Surrogate-model predictions

[estimated r²SCAN+rVV10] Ca(111) on top of rutile-structured RuO2(101) (remark: this method has passed no lab check, and failed one on pairs that react): ideal work of separation = 3.43 J m⁻²
[estimated r²SCAN+rVV10] Ca(001) on top of TaN-terminated TaN(11−21) (ε-TaN type) (remark: this method has passed no lab check, and failed one on pairs that react): ideal work of separation = 1.95 J m⁻²
[estimated r²SCAN+rVV10] tetragonal SnO2(100)/cubic YNiBi(110) interface: ideal work of separation = 1.79 J m⁻²
[estimated r²SCAN+rVV10] Fm-3m PbTe(110) on F-43m ThNiSn(110): ideal work of separation = 1.88 J m⁻²
[estimated r²SCAN+rVV10] cubic RhSi(111)/cubic Co2MnSi(111) interface: ideal work of separation = 4.77 J m⁻²
[estimated r²SCAN+rVV10] cubic YP(100)/orthorhombic Ca2Ge(001) interface (remark: this method failed a lab check: work of separation): ideal work of separation = 0.95 J m⁻²
[estimated r²SCAN+rVV10] tetragonal Ta3B2(110)/hexagonal TaS2(0001) interface: ideal work of separation = 2.93 J m⁻²
[estimated r²SCAN+rVV10] Pmmn Cu3Al(100) on Pm-3m NdZn(110): ideal work of separation = 2.47 J m⁻²
[estimated r²SCAN+rVV10] A15 W(110)/cubic YbHg(110) interface: ideal work of separation = 2.9 J m⁻²
[estimated r²SCAN+rVV10] orthorhombic NiGe(001)/cubic CoGa(110) interface: ideal work of separation = 2.46 J m⁻²
[estimated r²SCAN+rVV10] tetragonal Mo2N(100)/cubic CoAl(110) interface: ideal work of separation = 3.55 J m⁻²
[estimated r²SCAN+rVV10] Fd-3m TiW(100) [bcc (100)] on Fm-3m LaSe(100): ideal work of separation = 1.78 J m⁻²
[estimated r²SCAN+rVV10] trigonal Ni2In3(01-11)/hexagonal Sr(10-10) interface: ideal work of separation = 1.67 J m⁻²
[estimated r²SCAN+rVV10] orthorhombic NiSi(011)/hexagonal ZrNi3(10-10) interface: ideal work of separation = 4.04 J m⁻²
[estimated r²SCAN+rVV10] I4/mmm In(110) on P-1 Fe3Al2Si3(001) (remark: this method failed a lab check: work of separation): ideal work of separation = 2.38 J m⁻²
[estimated r²SCAN+rVV10] cubic TlBr(100)/scheelite ZrGeO4(001) interface: ideal work of separation = 0.24 J m⁻²
[estimated r²SCAN+rVV10] tetragonal YSi2(103)/cubic Ge(110) interface (remark: this method failed a lab check: work of separation): ideal work of separation = 1.54 J m⁻²
[estimated r²SCAN+rVV10] Fe(110) on YB-ended YB2(11−21) (aluminium diboride structure) (remark: this method has passed no lab check, and failed one on pairs that react): ideal work of separation = 4.1 J m⁻²
[estimated r²SCAN+rVV10] Pnnm OsP2(010) on Fd-3m MgAl2O4(100): ideal work of separation = 1.24 J m⁻²
[estimated r²SCAN+rVV10] P-3m1 SrMg2Sb2(10-11) on Pmmn CrSBr(001): ideal work of separation = 0.24 J m⁻²
[estimated r²SCAN+rVV10] Ni(111) on top of M′-fergusonite-structured YTaO4(−111) (remark: this method failed a lab check: a work of adhesion's change between two substrates): ideal work of separation = 1.29 J m⁻²
[estimated r²SCAN+rVV10] P6422 TaSi2(10-10) on Fm-3m Ag(110): ideal work of separation = 2.21 J m⁻²
[estimated r²SCAN+rVV10] Ir(111) on top of In2O3(11−20) (corundum type) (remark: this method failed a lab check: a work of adhesion's change between two substrates): ideal work of separation = 1.69 J m⁻²
[estimated r²SCAN+rVV10] cubic Ir(111)/hexagonal InN(0001)B interface (remark: this method failed a lab check: work of separation): ideal work of separation = 2.99 J m⁻²